# Estimates from a network trained on simulations for materials that may not exist (not calculations)

ML-DFT (r2SCAN) run on TaCrBC (space group P6_3mc, No. 186) finished: Debye velocity = 4.77 km/s
ML-DFT (r2SCAN) run on NaYCuS3 (space group C2/m) finished: Debye velocity = 2.81 km/s
ML-DFT (r2SCAN) run on Sc3IrPdAl3Ge (space group P-6, No. 174) finished: Debye velocity = 3.35 km/s
ML-DFT (r2SCAN) run on Y16Al12ZnIn3 (space group P2/m, No. 10) finished: Debye velocity = 3.17 km/s
ML-DFT (r2SCAN) run on NbCuP (space group Pnma, No. 62) finished: Debye velocity = 3.75 km/s
ML-r2SCAN+rVV10 run on Ba4S3Se (space group Pmmm, No. 47) finished: Debye velocity = 2.64 km/s
ML-DFT (r2SCAN) run on Th2FeAgC (space group P4/mmm, No. 123) finished: Debye velocity = 2.50 km/s
ML-r2SCAN+rVV10 run on Na2SrThSe4 (space group P-1, No. 2) finished: Debye velocity = 2.35 km/s